Within ML-DFT (r2SCAN), Ba3Ni on amorphous Al2O3 (remark: a learned potential made the glass) is found to have an unrelaxed Wad of 2.21 J/m2.

Within ML-DFT (r2SCAN), Zr/N-terminated diamond(001) is found to have an interface energy E_int of 0.41 J/m2.

TiIr3/β-Ga2O3(100) was studied in ML-DFT (r2SCAN), where its interface energy E_int equals 1.03 J/m2.

HfPd3 on GaAs(001) was studied in ML-DFT (r2SCAN), where its interface energy E_int equals 1.18 J/m2.